| compound | space group | method | position of the reflectivity dip [nm] |
|---|---|---|---|
| ScZr3Ir4 | No. 166 | ML-r²SCAN | 468 |